# Machine-learning estimates for materials that may not exist (not first-principles results)

## K2NiF4 in #128
ML-DFT-r2SCAN results
band strength A of the most intense IR absorption: 332 km/mol

## BaCr2VO6 in C2/m
ML-r2SCAN+U results
d ln M/d ln V: 0.20

## Ra6PtO5 in C2/m
ML-DFT-r2SCAN results
hole DOS effective mass: 3.17 m_0

## SrNiF4 in #36
ML-r2SCAN+U shifted to the HSE06 gap results
birefringence at 589 nm: 0.0208

## LaAl4Ga2Ir2RuRh6 in #1
ML-DFT-r2SCAN results
C11: 301 GPa

## CrPd2 in P63/mmc
ML-DFT-r2SCAN results
ρ_calc: 9.9 g/cm3

## Nb3V3Fe2Ni6Pt2 in P-6
ML-DFT-r2SCAN results
ρλ product along the best axis: 14.2 ×10⁻¹⁶ Ω m²

## YMgGaGe2 in #156
ML-DFT-r2SCAN results
C11: 135 GPa

## Cs2Be2Tl3RuF16 in #5
ML-DFT-r2SCAN results
C44: 9.7 GPa

## Mn2ZnFe2F13 in P-1
ML-r2SCAN+U results
estimated lowest direct bandgap: 1.28 eV

## TiPbSe4 in #71
ML-r2SCAN+rVV10 results
N(EF): 0.266 per eV per atom

## KCaPuO5 in #15
ML-r2SCAN+U results
max. atomic-sphere spin moment ms: 1.13 Bohr magnetons